Estimated by a model fitted to DFT

Crystal & Case & Method & Remark & (+1/0) level measured from the valence band maximum [eV] \\
\hline
4H-SiC & Sn on Si's site next to interstitial Ni & estimated HSE06 & shallow levels aren't counted & 1.04 \\